Re (0001) bonded to corundum-type Ga$_2$O$_3$ (0001) by ML-r²SCAN+rVV10 (remark: this method failed a lab check) -> work of separation 1.47 J/m²
NaTa$_x$Nb$_{1-x}$O$_3$ (x = 0.5)/KTaO$_3$ (substrate: La$_{0.5}$Bi$_{0.5}$ScO$_3$(001)) by an ML model of a dielectric-dependent hybrid with spin–orbit coupling (remark: this method failed a lab check) -> electron barrier from the first layer into the second 0.08 eV
V$_3$Pt contact on GaP (001) by ML-r²SCAN with HSE06 band edges (remark: this method failed a lab check) -> electron barrier 1.16 eV
magnesium difluoride [P-6m2], fluorine self-interstitial, optimal growth conditions for forming the defect by ML-r²SCAN with HSE06 band edges (remark: further charges may be stable) -> formation energy with Fermi level in mid gap 0.67 eV
Hf$_4$InC$_2$P [P-6m2] by ML-r²SCAN -> plasma energy in r2SCAN 3.75 eV
Ni$_3$B contact on N-terminated diamond (001) by ML-r²SCAN with HSE06 band edges (remark: this method failed a lab check) -> electron barrier 3.18 eV
YBO$_3$ (100) [Cmcm]/MgBr$_2$ (0001) [P-3m1] heterointerface by ML-r²SCAN+rVV10 with HSE06 band edges -> valence offset (film less substrate) 1.15 eV
CuTe contact on ZnO (0001) by ML-r²SCAN with HSE06 band edges (remark: this method failed a lab check) -> electron barrier -0.53 eV
YN (100) [Fm-3m]/Cu$_3$TaS$_4$ (110) [P-43m] heterointerface by ML-r²SCAN+rVV10 with HSE06 band edges -> valence offset (film less substrate) 0.83 eV
CaPO$_3$ (121) surface [Pnma] by ML-r²SCAN+U+rVV10 -> ionization energy 6.07 eV
Y6Ir17 [P1] by ML-r²SCAN -> shear modulus 79 GPa
InPd$_3$Bi$_8$ [P2/m] by ML-r²SCAN -> phonon-limited resistivity at 300 K 34.4 μΩ cm
Sc$_3$Al$_3$Ga$_6$FeSi$_2$ [C2] by ML-r²SCAN -> bulk modulus 94 GPa
Ia-3 AgSbF6(100) on Cmc21 ZnMgF4(010) by ML-r²SCAN+rVV10 with HSE06 band edges -> valence offset (film less substrate) 1.61 eV
Zn$_3$GeO [Pm-3m], neutral oxygen monovacancy, O-rich growth conditions by ML-r²SCAN -> defect formation energy 3.14 eV
film of CuS$_2$ (110) [Pa-3] on RbLaO$_2$ (0001) [R-3m] by ML-r²SCAN+rVV10 with HSE06 band edges (remark: this method failed a lab check) -> electron barrier 4.21 eV
Mg$_2$BeO$_3$ [P6$_1$], beryllium antisite on the magnesium site by ML-HSE (remark: further charges may be stable) -> transition level above valence band (0/-1) 6.02 eV
glassy phosphorus boron oxide (B/(P+B) = 0.31) by ML-r²SCAN+rVV10 (remark: a learned potential made the glass) -> density 2.43 g/cm³
Rb2Ba [P63/mmc] by ML-r²SCAN -> phonon-limited resistivity at 300 K 28.6 μΩ cm
Ni$_2$Pd$_6$Ag (11-20) surface [P-6m2] by ML-r²SCAN -> work function 4.77 eV
amorphous Na86In14 oxide by ML-r²SCAN+rVV10 (remark: a learned potential made the glass) -> Young's modulus 42.6 GPa
Fe$_5$Pd (110) surface [F-43m] by ML-r²SCAN -> surface energy 2.20 J/m2
Lu$_2$VC$_2$ (101) surface [C2/m] by ML-r²SCAN -> work function 3.23 eV
glassy magnesium strontium silicon oxide (Sr/(Mg+Sr+Si) = 0.3, Si/(Mg+Sr+Si) = 0.21) by ML-r²SCAN (remark: a learned potential made the glass) -> formation energy -3.01 eV/atom
Y$_2$Cu$_3$Hf$_5$ (130) surface [Ibam] by ML-r²SCAN -> work function 3.50 eV
ScMoN$_3$ [P2$_1$/m] by ML-r²SCAN -> estimated band gap 1.35 eV
film of CrB (021) [Cmcm] on Mg$_2$Si (111) [Fm-3m] by ML-r²SCAN+rVV10 with HSE06 band edges (remark: this method failed a lab check) -> electron barrier -0.01 eV
film of SrZrO$_3$ (100) [Pm-3m] on LaMg$_3$ (110) [Fm-3m] by ML-r²SCAN+rVV10 (remark: this method failed a lab check) -> work of separation 1.46 J/m²
lutetium orthotantalate [C2/c], substitutional molybdenum on the tantalum site by ML-HSE (remark: further charges may be stable) -> transition level above valence band (0/-1) 4.03 eV
Ti$_4$ScPN$_2$ [P-6m2] by ML-r²SCAN -> plasma frequency 2.67 eV
LaRh$_5$Al$_2$ (001) surface [I4/mmm] by ML-RPBE -> adsorption energy of O by RPBE -0.43 eV
Cd$_3$Ga/SiO$_2$ stack by ML-r²SCAN (remark: a learned potential made the glass) -> unrelaxed work of separation 0.10 J/m²